Rough figures, taken from calculations and perturbed at random

Compound	Case	Method	Remark	Result
4H-SiC	first-neighbour pair formed by the Si vacancy and the P-on-C substitution	approximate HSE06	P_C–v_Si(0) can rearrange into a lower defect; P_C–v_Si(-1) can rearrange into a lower defect; P_C–v_Si can rearrange into a lower defect	E_C − ε(0/-1) 1.22 eV
monoclinic HfO2	substitutional Ti on the Hf sublattice beside C on the O site	approximate HSE06	some electrons of C_O–Ti_Hf(-3) may be the host's own	transition level below conduction band (-2/-3) 0.57 eV
α-Al2O3	complex of a single C atom replacing Al and one La atom in place of a host Al atom at nearest-neighbour separation	approximate HSE06	-	E_C − ε(-1/-2) 2.77 eV